| crystal | theory | remark | work of separation (WoS) [J m-2] |
|---|---|---|---|
| CaO(100) (Fm-3m)/NaYS₂(0001) (R-3m) junction | ML-r2SCAN+rVV10 | this method failed a lab check | 0.5 |
| Li₂Se(111) (Fm-3m)/GaAs(100) (F-43m) junction, coincidence cell 2 | ML-r2SCAN+rVV10 | this method failed a lab check | 0.6 |
| CaF₂(110) (Fm-3m)/Rh(111) (Fm-3m) junction | ML-r2SCAN+rVV10 | this method failed a lab check | 0.8 |
| ZnSiN₂(100) (Pna2₁)/Sb₂Te(0001) (P-3m1) junction | ML-r2SCAN+rVV10 | this method failed a lab check | 0.6 |
| SrSn(010) (Cmcm)/Ba₂MgWO₆(111) (Fm-3m) junction | ML-r2SCAN+rVV10 | this method failed a lab check | 1.1 |
| Cu₃Al(100) (Pmmn)/SrIn₂P₂(10-10) (P6₃/mmc) junction | ML-r2SCAN+rVV10 | this method failed a lab check | 1.1 |
| Pnma SrCaSn(100) on R3c BiAlO3(11-20) | ML-r2SCAN+rVV10 | this method failed a lab check | 1.9 |
| BaMg₂Bi₂(0001) (P-3m1)/FeSe₂(001) (Pnnm) junction | ML-r2SCAN+rVV10 | this method failed a lab check | 1.0 |
| Fe₄N(100) (Pm-3m)/V₂MoO₈(010) (Cmm2) junction | ML-r2SCAN+rVV10 | this method failed a lab check | 3.1 |
| R-3m AgInO2(01-12) on P-4m2 Ga2AsP(001) [zincblende (100)] | ML-r2SCAN+rVV10 | this method failed a lab check | 1.1 |
| Si₂CN₄(100) (Aea2)/Ag₃PSe₄(010) (Pmn2₁) junction | ML-r2SCAN+rVV10 | this method failed a lab check | 0.6 |
| P42/mnm SnO2(100) on I41/amd HfSiO4(101), fit 2 | ML-r2SCAN+rVV10 | this method failed a lab check | 1.1 |